Surrogate-model predictions

[surrogate HSE06] cubic CaF2, single C atom replacing F and C at a site normally held by Ca on neighbouring sites (remark: shallow levels aren't counted): +7/+5 charge-state transition energy above the VBM = 2.42 eV
[surrogate HSE06] 4H-SiC, As occupying one C site paired with Sb on the Si sublattice at nearest-neighbour distance (remark: shallow levels aren't counted): location of ε(+2/+1) above the valence band edge = 2.78 eV
[ML-HSE06] rutile SnO2, C on O's site next to S on O's site (remark: shallow levels aren't counted): thermodynamic charge transition level (+2/0) from the valence band = 2.56 eV
[estimated HSE06] bixbyite In2O3, tin replacing an indium atom beside substitutional sodium on the indium sublattice (remark: shallow levels aren't counted): (0/-1) level measured from the valence band maximum = 0.73 eV
[surrogate HSE06] alpha-quartz SiO2, Mg at a site normally held by Si next to the Si vacancy (remark: shallow levels aren't counted): ε(-2/-4) referenced to the valence band edge = 5.88 eV
[ML-predicted HSE06] bixbyite Y2O3, F on O's site next to Sn on Y's site (remark: shallow levels aren't counted): thermodynamic 0/-2 level above the valence band = 5 eV
[surrogate HSE06] silicon, nearest-neighbour configuration of Se at a site normally held by Si and Pd on the Si sublattice (remark: shallow levels aren't counted): thermodynamic +2/+1 level above the valence band = 0.26 eV
[ML-predicted HSE06] polar orthorhombic HfO2, strontium atom occupying a hafnium site next to interstitial sodium (remark: shallow levels aren't counted): -1/-3 ionization level above the VBM = 5.79 eV
[surrogate HSE06] wurtzite GaN, nearest-neighbour pair of the Ni interstitial and a single P atom replacing N (remark: shallow levels aren't counted): energy of the +2/+1 transition above the valence band top = 0.92 eV
[ML-predicted HSE06] molybdenite (MoS2) (P63/mmc), C on S's site next to interstitial N (remark: shallow levels aren't counted): transition level above valence band (0/-1) = 0.65 eV
[estimated HSE06] cubic BN, B vacancy beside Ga on the B site (remark: shallow levels aren't counted): thermodynamic charge transition level (-2/-3) from the valence band = 3.72 eV
[ML-predicted HSE06] beta-Ga2O3 (C2/m), one N atom in place of a host O atom immediately neighbouring the Al-on-Ga substitution (remark: shallow levels aren't counted): +5/+4 level, VBM-referenced = 0.26 eV
[estimated HSE06] β-Si3N4, Nb on Si's site next to interstitial H (remark: shallow levels aren't counted): E(-1/-2) − E_VBM = 4.86 eV
[ML-predicted HSE06] 2H-AlN, first-neighbour pair formed by Si occupying one N site and a single Zn atom replacing Al (remark: shallow levels aren't counted): ε(0/-1) referenced to the valence band edge = 2.8 eV
[ML-estimated HSE06] zinc-blende GaAs, Al on Ga's site next to F on As's site (remark: shallow levels aren't counted): ε(+2/0) above the valence band maximum = 0.64 eV
[ML-estimated HSE06] alpha-Al2O3 (R-3c), Ga in place of one Al atom paired with N on the O site (remark: shallow levels aren't counted): ε(+1/0) − E_V = 1.34 eV
[ML-estimated HSE06] tungstenite (WS2) (P63/mmc), complex of oxygen replacing a sulfur atom and a Fe_i interstitial (remark: shallow levels aren't counted): +2/+1 level, VBM-referenced = 0.28 eV
[estimated HSE06] diamond, K at an interstitial site in the first coordination shell of Ge on the C sublattice (remark: shallow levels aren't counted): ε(+1/-1) − E_V = 5.26 eV
[ML-estimated HSE06] rutile TiO2, B-on-Ti substitution and N at an interstitial site side by side (remark: shallow levels aren't counted): E(-1/-2) − E_VBM = 2.26 eV
[ML-HSE06] HfSiO4 (I41/amd), Mn atom occupying a Si site paired with Ti at a Si site (remark: shallow levels aren't counted): -3/-4 level, VBM-referenced = 7.07 eV
[ML-HSE06] m-ZrO2, nearest-neighbor pair of titanium in place of one zirconium atom and sulfur in place of one oxygen atom (remark: shallow levels aren't counted): E(+4/+2) − E_VBM = 1.63 eV
[surrogate HSE06] hexagonal La2O3 (P-3m1), single Mn interstitial and substitutional F on the O site side by side (remark: shallow levels aren't counted): location of ε(0/-2) above the valence band edge = 4.94 eV
[ML-HSE06] wurtzite ZnO (P63mc), Hf_Zn substitutional defect in the first coordination shell of C on the O sublattice (remark: shallow levels aren't counted): transition level above valence band (+4/+2) = 0.04 eV
[estimated HSE06] zinc-blende InP, nearest-neighbour configuration of a single P vacancy and the Ga_P substitutional defect (remark: shallow levels aren't counted): +2/+1 level, VBM-referenced = 0.33 eV
[surrogate HSE06] SiGe, ordered as zinc blende (the real alloy is random), Al_Ge substitutional defect and the B-on-Si substitution side by side (remark: shallow levels aren't counted): E(0/-2) − E_VBM = 0.17 eV
[estimated HSE06] quartz-type GeO2, N_O-Na_i complex (remark: shallow levels aren't counted): +1/0 level, VBM-referenced = 2.43 eV
[ML-predicted HSE06] zinc-blende GaP, O_P-Sn_Ga complex (remark: shallow levels aren't counted): +2/0 thermodynamic level (from VBM) = 0.57 eV
[ML-estimated HSE06] wurtzite BeO, Cl atom occupying an O site paired with a V_O vacancy (remark: shallow levels aren't counted): +1/0 charge-state transition energy above the VBM = 7.05 eV
[ML-estimated HSE06] Hf0.5Zr0.5O2 in hafnia's polar orthorhombic form, with Hf and Zr in alternate (001) planes, single K atom replacing Hf in the first coordination shell of the O interstitial (remark: shallow levels aren't counted): ε(0/-1) − E_V = 1.22 eV
[surrogate HSE06] crystalline InGaZnO4, with Ga and Zn ordered in rows, Fe atom occupying an In site paired with La at an In site (remark: shallow levels aren't counted): E(+2/+1) − E_VBM = 0.03 eV
[ML-HSE06] zircon (ZrSiO4), 1NN complex of a single Nb atom replacing Zr with the Sn-on-Si substitution (remark: shallow levels aren't counted): transition level for -1/-2 relative to the VBM = 5.85 eV
[ML-estimated HSE06] ZnTe (F-43m), extra Li atom between lattice sites immediately neighbouring B on the Zn sublattice (remark: shallow levels aren't counted): thermodynamic charge transition level (+2/0) from the valence band = 1.58 eV